Estimated by a model fitted to DFT

Ga (010)/HfO$_{2}$ (210) (polar orthorhombic hafnia structure) interface; ML-r2SCAN+rVV10 (remark: this method failed a lab check: a work of adhesion's change between two substrates); work of separation 0.93 J/m²
I4/mmm SrGa$_{4}$ (103) on Cmcm TiSi$_{2}$ (001); ML-r2SCAN+rVV10; work of separation 1.56 J/m²
Pm$\bar{3}$m LaSn$_{3}$ (100) on Fd$\bar{3}$m Ge (111); ML-r2SCAN+rVV10 (remark: this method failed a lab check: work of separation); work of separation 1.85 J/m²
I4/mcm CuAl$_{2}$ (110) on P6$_{3}$/mmc Tb (0001); ML-r2SCAN+rVV10; work of separation 3.08 J/m²
Pnma Cr$_{3}$C$_{2}$ (001) on P6/mmm NbB$_{2}$ (10$\bar{1}$1); ML-r2SCAN+rVV10; work of separation 4.03 J/m²
Sr (001)/HfO$_{2}$ (101) (tetragonal zirconia structure) interface; ML-r2SCAN+rVV10 (remark: this method failed a lab check: a work of adhesion's change between two substrates); work of separation 0.92 J/m²
Cmcm ZrTe5(010) on Pnma SnSe(100); ML-r2SCAN+rVV10 (remark: this method failed a lab check: work of separation); work of separation 0.27 J/m²
Cmcm LaRh (010) on Fm$\bar{3}$m SrF$_{2}$ (111); ML-r2SCAN+rVV10 (remark: this method failed a lab check: work of separation); work of separation 0.49 J/m²
F-43m BeS(110) on Fd-3m ZnGa2O4(110); ML-r2SCAN+rVV10; work of separation 1.4 J/m²
R32 Ni$_{3}$S$_{2}$ (21$\bar{3}$1) on P6$_{3}$/mmc WSe$_{2}$ (0001); ML-r2SCAN+rVV10 (remark: this method failed a lab check: work of separation); work of separation 0.3 J/m²
Im$\bar{3}$m Nb (110) on P4mm PbTiO$_{3}$ (100); ML-r2SCAN+rVV10 (remark: this method failed a lab check: work of separation); work of separation 2.51 J/m²
I$\bar{4}$ Ti$_{3}$Ge (110) on C2/c Ta$_{6}$S (100); ML-r2SCAN+rVV10; work of separation 3.88 J/m²
Cmcm ScGe (111) on Pnma ZrGe (110); ML-r2SCAN+rVV10; work of separation 1.98 J/m²
Fm$\bar{3}$m PrH$_{2}$ (111) on P6$_{3}$mc CdBr$_{2}$ (0001); ML-r2SCAN+rVV10 (remark: this method failed a lab check: work of separation); work of separation 0.54 J/m²
P6$_{3}$/mmc InGaO$_{3}$ (11$\bar{2}$0) on I4/m Ba$_{2}$CaWO$_{6}$ (110); ML-r2SCAN+rVV10; work of separation 2.05 J/m²
P2$_{1}$2$_{1}$2$_{1}$ GeF$_{2}$ (011) on R$\bar{3}$m TlBiTe$_{2}$ (10$\bar{1}$4); ML-r2SCAN+rVV10; work of separation 0.3 J/m²